{"formula": "InAg6Ti2", "sg": "C2/m", "xc": "ML-r2SCAN meta-GGA", "plasma frequency [eV]": 2.77}
{"formula": "Ca21Al14Si3Tc5Sn21", "sg": "Cm", "xc": "ML-r2SCAN meta-GGA", "plasma frequency [eV]": 1.53}
{"formula": "Ca2Zn3Ga3Cu5Ge2Bi5", "sg": "P4mm", "xc": "ML-r2SCAN meta-GGA", "plasma frequency [eV]": 4.40}
{"formula": "Bi2Pd", "sg": "Pnnm", "xc": "ML-r2SCAN+rVV10", "plasma frequency [eV]": 4.93}
{"formula": "Ir4RhV", "sg": "Cmmm", "xc": "ML-r2SCAN meta-GGA", "plasma frequency [eV]": 5.73}
{"formula": "Sr2Mn3Zn2", "sg": "C2/m", "xc": "ML-r2SCAN meta-GGA", "plasma frequency [eV]": 2.37}
{"formula": "SnCo3Si", "sg": "Pnma", "xc": "ML-r2SCAN meta-GGA", "plasma frequency [eV]": 2.55}
{"formula": "Ni3Zr2Sc", "sg": "I41md", "xc": "ML-r2SCAN meta-GGA", "plasma frequency [eV]": 3.69}
{"formula": "YCaSe5As2", "sg": "P4/mmm", "xc": "ML-r2SCAN meta-GGA", "plasma frequency [eV]": 4.83}
{"formula": "Sc3ZnGa3Ge2", "sg": "P-62m", "xc": "ML-r2SCAN meta-GGA", "plasma frequency [eV]": 3.14}
{"formula": "MoHf6Sb2", "sg": "P-62m", "xc": "ML-r2SCAN meta-GGA", "plasma frequency [eV]": 2.32}
{"formula": "Lu7CuLa2", "sg": "P4mm", "xc": "ML-r2SCAN meta-GGA", "plasma frequency [eV]": 2.24}
{"formula": "Al3CuNi12", "sg": "P212121", "xc": "ML-r2SCAN meta-GGA", "plasma frequency [eV]": 3.40}
{"formula": "PtIn4MgYbBa5", "sg": "Pm", "xc": "ML-r2SCAN meta-GGA", "plasma frequency [eV]": 1.64}
{"formula": "Ru18SnLa9Sr4", "sg": "R3m", "xc": "ML-r2SCAN meta-GGA", "plasma frequency [eV]": 1.98}
{"formula": "BaAgSb2", "sg": "Pnma", "xc": "ML-r2SCAN+rVV10", "plasma frequency [eV]": 2.62}
{"formula": "Sr3Be2Ga3Ge3B4", "sg": "C2", "xc": "ML-r2SCAN meta-GGA", "plasma energy in r2SCAN [eV]": 3.56}
{"formula": "Rh5BaSb2", "sg": "Immm", "xc": "ML-r2SCAN meta-GGA", "plasma frequency [eV]": 3.29}
{"formula": "Mo2GaTi7N7", "sg": "R-3m", "xc": "ML-r2SCAN meta-GGA", "plasma frequency [eV]": 3.38}
{"formula": "KNaOsWO6", "sg": "R3m", "xc": "ML-r2SCAN meta-GGA", "plasma energy in r2SCAN [eV]": 2.30}
{"formula": "ZrHf4Sc4", "sg": "C2/m", "xc": "ML-r2SCAN meta-GGA", "plasma frequency [eV]": 2.52}
{"formula": "Ta9Ni2S6", "sg": "R3m", "xc": "ML-r2SCAN+rVV10", "plasma frequency [eV]": 1.33}
{"formula": "ordered Hf2.5Zr2.5Si2Ge", "sg": "R3m", "xc": "ML-r2SCAN meta-GGA", "plasma frequency [eV]": 2.54}
{"formula": "MoWTa3", "sg": "C2/m", "xc": "ML-r2SCAN meta-GGA", "plasma frequency [eV]": 6.04}